Crystal, Theory, Remark, Unrelaxed interfacial separation energy per unit area [J m-2]
"LuTi gate electrode on a-Al2O3, interfacial oxygen 2 nm⁻²", ML-r²SCAN, a learned potential made the glass, 3.92
IrHf3 on amorphous ZrO2, ML-r²SCAN, a learned potential made the glass, 4.25
Pd3Ta gate electrode on a-ZrO2, ML-r²SCAN, a learned potential made the glass, 1.71
W3Sb gate electrode on a-SiO2, ML-r²SCAN, a learned potential made the glass, 0.15